Within ML-r²SCAN, Pd22SnIn4Zn2Mn3 [P4/mmm] is found to have a R at λ = 550 nm of 61.0 %.